Estimates, from a fitted model

# ML-estimated elastic modulus E [GPa]; ML-estimated point of fusion [kelvins]; ML-estimated volume per atom [Å³ per atom]; ML-estimated volume modulus [gigapascals]; ML-estimated thermal conductivity [W/m·K]
Y₀.₁Ti₀.₉ (P6₃/mmc), 110 1670 18.76 92 9.6
Al0.91Ge0.09, 90 863 16.92 76 76
Ta₀.₃₃Fe₀.₀₅₅Mn₀.₁₆₅Al₀.₄₅, 250 1844 14.98 180 6.1
Ti0.15Hf0.85C0.967, 440 3803 12.43 238 31.1
Co₀.₅₂Cu₀.₄₈Pt₃, 220 1643 14.22 250 49.9
Al₀.₇₃₆Cr₀.₀₆₄Co₆.₃₂W₀.₈₈, 270 1553 11.54 212 19.4
Eu₀.₅Sr₀.₅O (Fm3̄m), 140 2243 17.03 97 2.77
N₅NbTa₄, 539 3084 10.70 348 57
TiZnIr₂As₂, 160 1470 15.95 158 3.08
K2H4Pd, 21 669 18.35 14.1 2.66
V₆Ru₇, 230 1907 13.59 250 17.0
Sc₁.₂Yb₀.₈Si₂O₇, 200 2157 11.95 159 5.1
LiN, 90 856 9.28 47.1 26.5
C₂O₃, 19 343 12.28 12.9 4.47
Rh0.6298Br0.0402Se2, 110 1168 20.1 78 2.58
Pr2Ge2Fe2C, 130 1533 17.70 109 2.15